{"compound": "Ti5Eu3O10", "space_group": "I4/mcm", "method": "ML-r2SCAN", "shear modulus G [GPa]": 78}
{"compound": "PdBa2S3", "space_group": "Immm", "method": "ML-r2SCAN+rVV10", "shear modulus G [GPa]": 28}
{"compound": "Ti2ZrO6", "space_group": "P42/mnm", "method": "ML-r2SCAN", "shear modulus G [GPa]": 106}
{"compound": "ordered Sn0.75Ge0.25As", "space_group": "Pm-3m", "method": "ML-r2SCAN", "shear modulus G [GPa]": 40}
{"compound": "TiPd(AsO4)2", "space_group": "P-3m1", "method": "ML-r2SCAN+U", "shear modulus G [GPa]": 39}
{"compound": "Y16Pt7Ge8", "space_group": "Pm", "method": "ML-PBEsol", "shear modulus G [GPa]": 40}
{"compound": "Mn4Au2O", "space_group": "I4/mmm", "method": "ML-r2SCAN", "shear modulus G [GPa]": 48}
{"compound": "Ti2ScYCa4N5", "space_group": "I-42m", "method": "ML-r2SCAN", "shear modulus G [GPa]": 40}
{"compound": "Al2ZnCr", "space_group": "I-4m2", "method": "ML-r2SCAN", "shear modulus G [GPa]": 70}
{"compound": "Sc2Pd4CuSn", "space_group": "R-3m", "method": "ML-r2SCAN", "shear modulus G [GPa]": 31}
{"compound": "TiBaSiO5", "space_group": "C2/c", "method": "ML-r2SCAN+U", "shear modulus G [GPa]": 64}
{"compound": "Mn9Zn3O16", "space_group": "P-4m2", "method": "ML-r2SCAN+U", "shear modulus G [GPa]": 57}